Estimates, from a fitted model

For each compound: ML-estimated band gap [eV]; ML-estimated Young modulus [GPa]; ML-estimated highest optical phonon frequency [cm-1]
SrBaSiS$_4$, 4.08 47.8 548
Hf$_2$Sm$_2$O$_7$, 4.97 235 768
PtNa$_2$Si$_2$, 0.54 70 525
K2Mg2S3 (C2/c), 3.93 42.7 373
Ba$_3$Sn$_{0.79}$Bi$_{2.21}$Se$_8$, 0.77 51 215
CsH0.1I0.9 (Fm-3m), 5.20 15.4 195
Sb$_{0.66}$Bi$_{0.34}$SH, 1.39 25.9 1608
Cu$_2$HfO$_4$, 2.05 168 716
CdSiSb$_2$, 0.99 64 335
InDyV2O8 (I41/amd), 3.23 124 926
TlTeCl, 1.66 24.2 201
BiI0.2Br0.8, 0.24 19.9 146
Cs0.02K0.98Cr5S8, 1.09 95 405
SiSbSe$_3$, 1.18 37.2 547
In$_{0.2}$Ga$_{0.8}$P, 2.24 122 377
KGe$_5$AlO$_{12}$, 4.89 101 1020